Surrogate-model predictions

ML-DFT-r2SCAN gives diffusion of the P_O-V_O complex in α-quartz SiO2 (singly negative) a migration barrier of 4.78 eV.
surrogate DFT-r2SCAN gives ruthenium hopping between interstitial positions in GaP (net charge 0) a migration barrier of 0.92 eV.
surrogate DFT-HSE06 gives the H_i-S_Ge associate in zinc-blende Si0.5Ge0.5 (ordered alloy structure) an association energy for (S_Ge-H_i)⁰ from S_Ge¹⁺ + H_i¹⁻ (isolated defects minus complex) of 1.05 eV.
ML-estimated DFT-HSE06 predicts that La on Hf's site next to interstitial K in monoclinic HfO2 [P21/c] (remark: shallow levels aren't counted) has a (2+/1+) double donor level below the conduction band of 5.47 eV.
ML-predicted DFT-HSE06 gives the O_C-Cl_C associate in 4H-SiC an association energy for neutral pair from neutral constituents (isolated defects minus complex) of 1.25 eV.
surrogate DFT-HSE06 gives Pd on Si's site next to Pt on Si's site in diamond cubic Si [Fd-3m] an association energy for (Pd_Si-Pt_Si)²⁺ from Pd_Si¹⁺ + Pt_Si¹⁺ (isolated defects minus complex) of 0.8 eV.
ML-predicted DFT-r2SCAN gives carbon hopping between interstitial positions in α-quartz GeO2 (doubly positive) a migration barrier of 1.41 eV.
surrogate DFT-HSE06 predicts that the Ni_Si-Fe_Zr associate in ZrSiO4 [I4_1/amd, #141] has an association energy for E_F at the VBM (isolated defects minus complex) of -0.37 eV.
estimated DFT-HSE06 predicts that the S_O-Cd_Ga associate in beta-Ga2O3 [C2/m, #12] has an association energy for (Cd_Ga-S_O)¹⁺ from Cd_Ga¹⁻ + S_O²⁺ (isolated defects minus complex) of 1.02 eV.
surrogate DFT-HSE06 predicts that the Ga_i-Sr_Ga associate in GaN has an association energy for E_F at the CBM (isolated defects minus complex) of 0.98 eV.
surrogate DFT-r2SCAN gives diffusion of the Al_Zr-V_Zr complex in monoclinic ZrO2 (net charge -5) a migration barrier of 2.21 eV.
surrogate DFT-r2SCAN gives diffusion of the Be_B-V_B complex in zinc-blende BAs (doubly positive) a migration barrier of 3.07 eV.
ML-estimated DFT-HSE06 predicts that the V_N-Re_Al associate in AlN (remark: shallow levels aren't counted) has a (4+/3+) transition level above the valence band of 0.32 eV.
ML-DFT-HSE06 predicts that the Si_Cd-Ag_Cd associate in CdTe has an association energy for neutral pair from neutral constituents (isolated defects minus complex) of 1.64 eV.
ML-estimated DFT-HSE06 predicts that the Zn_Si-Sc_Si associate in beta-Si3N4 has an association energy for E_F at the VBM (isolated defects minus complex) of 0.84 eV.
estimated DFT-HSE06 gives a vanadium interstitial defect complexed with aluminum at a substitutional site in diamond (C) (remark: shallow levels aren't counted) a donor ionization energy (1+/0) of 2.29 eV.
ML-estimated DFT-HSE06 gives the Ti_Mo-Sc_Mo associate in 2H-MoS2 (remark: shallow levels aren't counted) a (1−/2−) double acceptor level above the valence band of 0.5 eV.
ML-estimated DFT-HSE06 gives As on P's site next to a vacancy of In in zinc-blende InP [F-43m] (remark: shallow levels aren't counted) a (2−/3−) triple acceptor level above the valence band of 1.14 eV.
estimated DFT-HSE06 predicts that N on O's site next to Sc on Al's site in alpha-Al2O3 [R-3c] has an association energy for (N_O-Sc_Al)⁴⁺ from N_O³⁺ + Sc_Al¹⁺ (isolated defects minus complex) of 0.53 eV.
ML-DFT-HSE06 predicts that the Zr_La-Nb_La associate in A-La2O3 (remark: shallow levels aren't counted) has a (1+/0) donor level above the valence band of 4.72 eV.
estimated DFT-HSE06 predicts that the Mg_Ga-F_As associate in GaAs has an association energy for E_F at the CBM (isolated defects minus complex) of 1.04 eV.
ML-estimated DFT-HSE06 gives the P_Sn-Mg_Sn associate in rutile SnO2 an association energy for (Mg_Sn-P_Sn)²⁺ from Mg_Sn¹⁺ + P_Sn¹⁺ (isolated defects minus complex) of 0.71 eV.
ML-estimated DFT-HSE06 predicts that iron hopping between interstitial positions in orthorhombic YF3 (singly positive) has a migration barrier of 1.06 eV.
ML-DFT-r2SCAN predicts that Si migration by the interstitial mechanism in LaAlO3 [R-3c] (rhombohedral, charge +4) has a migration barrier of 2.24 eV.
ML-estimated DFT-HSE06 predicts that the P_Se-Ca_W associate in 2H-WSe2 [P6_3/mmc, #194] has an association energy for (Ca_W-P_Se)¹⁻ from Ca_W⁰ + P_Se¹⁻ (isolated defects minus complex) of 0.56 eV.
ML-estimated DFT-HSE06 gives F on S's site next to a vacancy of W in 2H-WS2 [P63/mmc] (remark: shallow levels aren't counted) a (1−/2−) double acceptor level above the valence band of 0.92 eV.
ML-estimated DFT-HSE06 predicts that the Li_Mg-Ag_Mg associate in MgO (remark: shallow levels aren't counted) has a (1+/0) donor level above the valence band of 0.17 eV.